LaAsTe (P21), (100) surface, from the bulk band edges by ML-hybrid DFT (HSE06) → ionization potential (IP) 4.05 eV
MoSiSe4 (P-3m1), (0001) surface, from the bulk band edges by ML-r²SCAN+rVV10 → ionization potential (IP) 5.28 eV
C₅H₁₀N₂O₂ (P2₁/c), (311) surface, from the bulk band edges by ML-hybrid DFT (HSE06) → ionization potential (IP) 6.74 eV
rubidium lithium molybdenum oxide (RbLiMo₃O₁₀) (Pnma), (100) surface, from the bulk band edges by ML-hybrid DFT (HSE06) → ionization potential (IP) 8.00 eV
Ag3PSe4 (I-42m), (001) surface, from the bulk band edges by ML-DFT (r2SCAN) → ionization potential (IP) 5.21 eV
C6H14N2 (P21/c), (010) surface, from the bulk band edges by ML-DFT (r2SCAN) → ionization potential (IP) 5.13 eV
ZrSn₂NF₉ (Cmm2), (112) surface, from the bulk band edges by ML-r²SCAN+rVV10 → ionization potential (IP) 8.80 eV
Bi₄Au₄S₃O₉ (Pmmm), (101) surface, from the bulk band edges by ML-hybrid DFT (HSE06) → ionization potential (IP) 5.74 eV